Fm-3m NaBr(100) on I-43m Ca4Al6O13(100) by ML-r2SCAN+rVV10 with HSE06 band edges -> valence offset (film less substrate) 0.4 eV
cubic Li₂Te (110)/ε-GaSe (0001) heterojunction by ML-r2SCAN+rVV10 with HSE06 band edges -> valence offset (film less substrate) 0.3 eV
tetragonal AlGaAs₂ (001) [zincblende (100)]/hexagonal CaP (10-10) heterojunction by ML-r2SCAN+rVV10 with HSE06 band edges -> valence offset (film less substrate) -0.4 eV
cuprite Cu₂O (110)/tetragonal CdZnTe₂ (100) [zincblende (110)] heterojunction by ML-r2SCAN+rVV10 with HSE06 band edges -> valence offset (film less substrate) -0.1 eV
cubic CsPbBr₃ (100)/cubic CsPbF₃ (100) heterojunction by ML-r2SCAN+rVV10 with HSE06 band edges -> valence offset (film less substrate) 0.8 eV
Pa-3 MgTe2(100) on Pna21 BiInO3(100) by ML-r2SCAN+rVV10 with HSE06 band edges -> valence offset (film less substrate) 2.0 eV
tetragonal YPO₄ (100)/orthorhombic LaRhO₃ (001) heterojunction by ML-r2SCAN+rVV10 with HSE06 band edges -> valence offset (film less substrate) -2.3 eV
Fm-3m PbSe(110) on C2/m Y2Si2O7(110) by ML-r2SCAN+rVV10 with HSE06 band edges -> valence offset (film less substrate) 3.3 eV